According to ML-r2SCAN, Ba$_4$Au$_3$Ga (space group Pmm2) has a 400–700 nm absorption cross section per volume of a sphere in water in the small-particle limit of 32.3 μm²/μm³.

At the ML-r2SCAN level, AlZrFe6 (space group Pmm2) shows a 400–700 nm absorption cross section per volume of a sphere in water in the small-particle limit of 14.0 μm²/μm³.

At the ML-r2SCAN level, Hf$_6$RhGa$_5$ (space group Im$\bar{3}$m) shows a 400–700 nm absorption cross section per volume of a sphere in water in the small-particle limit of 13.5 μm²/μm³.

According to ML-r2SCAN, Y$_2$Pd$_7$Ga$_{12}$ (space group P$\bar{3}$) has a 400–700 nm absorption cross section per volume of a sphere in water in the small-particle limit of 15.3 μm²/μm³.

At the ML-r2SCAN level, Y6Au5Al (space group Cmmm) shows a 400–700 nm absorption cross section per volume of a sphere in water in the small-particle limit of 24.4 μm²/μm³.

At the ML-r2SCAN level, Ba$_2$Pt$_3$Ir (space group Fmmm) shows a 400–700 nm absorption cross section per volume of a sphere in water in the small-particle limit of 14.1 μm²/μm³.

According to ML-r2SCAN, Sc3Ir2Zn (space group Pnma) has a 400–700 nm absorption cross section per volume of a sphere in water in the small-particle limit of 15.2 μm²/μm³.

At the ML-r2SCAN level, YLaAg2 (space group P4/mmm) shows a 400–700 nm absorption cross section per volume of a sphere in water in the small-particle limit of 29.4 μm²/μm³.

According to ML-r2SCAN, Ti$_5$PtWN$_6$ (space group P2/m) has a 400–700 nm absorption cross section per volume of a sphere in water in the small-particle limit of 27.6 μm²/μm³.

According to ML-r2SCAN, BaMg$_5$MnAu$_4$ (space group P4/mmm) has a 400–700 nm absorption cross section per volume of a sphere in water in the small-particle limit of 20.8 μm²/μm³.

At the ML-r2SCAN level, Ti5HfRu4 (space group P4/mmm) shows a 400–700 nm absorption cross section per volume of a sphere in water in the small-particle limit of 7.90 μm²/μm³.

At the ML-r2SCAN level, Mg$_3$CuSn (space group Pmma) shows a 400–700 nm absorption cross section per volume of a sphere in water in the small-particle limit of 8.95 μm²/μm³.